Rough figures, taken from calculations and perturbed at random.

For a system consisting of N substituting for Ge or Si at the Si<sub>0.5</sub>Ge<sub>0.5</sub>/Si(110) heterointerface (incorporated dose: 1.19x10^14 at/cm2) (remark: another sort of site lies lower; the alloy is an ordered stand-in), the approximate HSE06 hybrid DFT segregation energy (from the interior of Si0.5Ge0.5) is -0.01 eV.
Based on approximate r2SCAN meta-GGA, the segregation energy (from the interior of In0.5Ga0.5As) for Ga- or In-site Fe at the In<sub>0.5</sub>Ga<sub>0.5</sub>As-on-InP(001) interface (incorporated dose: 1.43x10^14 at/cm2) is estimated at 0.0 eV.
Question: For interstitial H at the Si/Si<sub>0.75</sub>Ge<sub>0.25</sub>(001) interface (incorporated dose: 0.83x10^14 at/cm2) (remark: the alloy is an ordered stand-in), what is the segregation energy (from the interior of Si) in approximate r2SCAN meta-GGA? Answer: 0.01 eV.
The approximate r2SCAN meta-GGA data give the segregation energy (from the interior of In0.5Al0.5P) for Ge in place of Al, Ga or In at the interface of In0.5Al0.5P on In0.5Ga0.5P(001) (1.55×10¹⁴ per cm²) as about 0.0 eV.
If you need the segregation energy (from the interior of Si0.5Ge0.5) for N substituting for Ge or Si at the Si<sub>0.5</sub>Ge<sub>0.5</sub>/Si(001) heterointerface (incorporated dose: 1.69x10^14 at/cm2) (remark: another sort of site lies lower; the alloy is an ordered stand-in), approximate r2SCAN meta-GGA gives about -0.28 eV.
The approximate r2SCAN meta-GGA value of the segregation energy (from the interior of Si0.5Ge0.5) for Se substituting for Ge or Si at the Si<sub>0.5</sub>Ge<sub>0.5</sub>/Si(110) heterointerface (incorporated dose: 0.6x10^14 at/cm2) (remark: the alloy is an ordered stand-in) is -0.03 eV.
For the segregation energy (from the interior of Si0.5Ge0.5) of Mg substituting for Ge or Si at the Si<sub>0.5</sub>Ge<sub>0.5</sub>/Si(001) heterointerface (incorporated dose: 0.84x10^14 at/cm2) (remark: the alloy is an ordered stand-in), approximate r2SCAN meta-GGA yields about 0.13 eV.
If approximate r2SCAN meta-GGA is used for tellurium occupying the germanium site at the interface of GaAs grown on (001)-oriented germanium (incorporated dose: 0.78x10^14 at/cm2), the resulting segregation energy (from the interior of Ge) is -0.24 eV.
Using approximate HSE06 hybrid DFT, we find that the segregation energy (from the interior of Si) for the Si<sub>0.75</sub>Ge<sub>0.25</sub>/Si(110) interface containing Na interstitials (incorporated dose: 1.19x10^14 at/cm2) (remark: the alloy is an ordered stand-in) is -0.16 eV.
Going by approximate r2SCAN meta-GGA, the segregation energy (from the interior of Si0.75Ge0.25) for Cu as an interstitial at the interface of Si on Si0.75Ge0.25(001) (0.83×10¹⁴ per cm²) (remark: the alloy is an ordered stand-in) should be about -0.13 eV.
The entry for Al- or Ga-site In at the AlN-on-GaN(0001) interface (incorporated dose: 2.85x10^14 at/cm2) records the approximate HSE06 hybrid DFT segregation energy (from the interior of GaN) as about -0.1 eV.
Result for Al- or Ga-site Cd at the AlN-on-GaN(0001) interface (incorporated dose: 2.85x10^14 at/cm2), approximate r2SCAN meta-GGA level, segregation energy (from the interior of AlN): -0.25 eV.
For Cu as an interstitial at the interface of Ge on Si(111) (1.95×10¹⁴ per cm²) (remark: another sort of site lies lower), the approximate r2SCAN meta-GGA segregation energy (from the interior of Ge) is about -0.6 eV.
